Estimates, from a fitted model

ML-estimated band gap energy [eV]
LiB14Re, 1.80
RbHgBiS3 (P21/c), 1.85
Cd3Ag2(SnS4)2, 1.90
Rb0.8Cs0.2Bi3Se5, 0.49
tetragonal EuV0.92P0.08O4 (#141), 3.25
Bi1.84Pb0.16O3, 2.91
Na0.5GePb0.875Ba0.875S4, 2.54
Li16Sb2As8O, 1.12
Cd3AsSe4I, 2.14
Pb0.4Ba0.6FI, 3.42
AgSn0.86Bi0.14Te2, 0.33
EuCoO3, 1.28
BaZr0.88Fe0.12O3, 2.98
Lu0.87Eu0.13PO4, 7.36
Rb3GaC6N6, 6.83
SrCdSnS4, 2.63